CuScS₂ (P6₃/mmc) by ML-HSE06 hybrid DFT => electronic contribution to the dielectric constant 7.08
glassy Si₀.₅B₀.₂₂Mg₀.₁₈Al₀.₁O₁.₁₈₇N₀.₃₁₅ by ML-r2SCAN with HSE06's shift (remark: a learned potential made the glass; this method failed a lab check) => predicted Tauc optical gap 5.73 eV
WNi₆Rh₂ (C2/m), (151)-oriented surface by ML-DFT (PBEsol) => surface energy γ 2.56 J m-2
Mn₃Ga₁₆Ir₆Ru (P4mm) by ML-r2SCAN meta-GGA => plasma frequency ω_p 2.83 eV
glassy (SiO₂)₀.₇₈₅(Al₂O₃)₀.₁₀₅(ZrO₂)₀.₁₁ by ML-r2SCAN+rVV10 (remark: a learned potential made the glass) => mass per unit volume 2.58 g cm⁻³
interface between RuSc and silica by ML-r2SCAN meta-GGA (remark: a learned potential made the glass; this method failed a lab check) => Φ_m,eff 3.46 eV
hexagonal titanium diboride (10-11) on hexagonal tantalum disilicide (0001) by ML-r2SCAN+rVV10 (remark: this method failed a lab check) => work of separation W_sep 4.03 J m-2
TiRhAl (Pnma), (101) surface by ML-r2SCAN meta-GGA => WF 4.17 eV
LuCu9Ag4Bi9Pd (P1) by ML-r2SCAN meta-GGA => plasma frequency ω_p 3.37 eV
C₁₇H₁₃ClN₄O (P-1), N vacancy diffusion, ion charge: 2, path: the easiest by ML-HSE06 on a learned potential's paths => migration barrier E_m 1.07 eV
Gd₂ClO₂F (P2₁/c), O vacancy by ML-DD-RSH-CAM (remark: further charges may be stable) => (+/0) charge transition level above the VBM 5.38 eV
Nb₃CoRh₃Au₁₃ (Pmmm) by ML-r2SCAN meta-GGA => plasma frequency ω_p 3.15 eV
BaCo₂Si₂Mo₂O₁₀ (P2₁) by ML-r2SCAN+U => elastic shear modulus 48.8 GPa
Cr₂Mn₂SiB₄ (Immm), (121)-oriented surface by ML-r2SCAN meta-GGA => surface energy γ 2.07 J m-2
Na₂BaTe₂ (P-3m1), Te vacancy diffusion, ion charge: -2, path: the easiest by ML-r2SCAN+rVV10 on a learned potential's paths => migration barrier E_m 1.40 eV
BaPt₂Ga₅ (R-3m) by ML-r2SCAN meta-GGA => predicted band gap E_g 0.00 eV
glassy Al₀.₉₅La₀.₀₅O₀.₇₁₉N₀.₅₂₁ by ML-r2SCAN with HSE06's shift (remark: a learned potential made the glass; this method failed a lab check) => predicted Tauc optical gap 4.59 eV
amorphous Sn38Si38Zr19Ga5 oxide by ML-r2SCAN+rVV10 (remark: a learned potential made the glass) => mass per unit volume 4.57 g cm⁻³
I-4 Ni3P(110) on Fm-3m BaO(100) by ML-r2SCAN+rVV10 with HSE06 band edges (remark: this method failed a lab check) => n-type barrier height 0.84 eV
Ti-terminated Ti₂AlN(0001)–aluminum(111) interface by ML-r2SCAN+rVV10 (remark: this method failed a lab check) => work of separation W_sep 3.97 J m-2
C₆H₁₄N₄O₆ (P2₁/c) by ML-r2SCAN+rVV10 => predicted band gap E_g 3.74 eV
MoCrW4 (P4/mmm) by ML-r2SCAN meta-GGA => bulk modulus B 302 GPa
GaGeH₃CO₃ (P-1) by ML-r2SCAN meta-GGA => m_h* 5.3 mₑ
Sr₂NiAu (Amm2) by ML-r2SCAN meta-GGA => plasma frequency ω_p 3.51 eV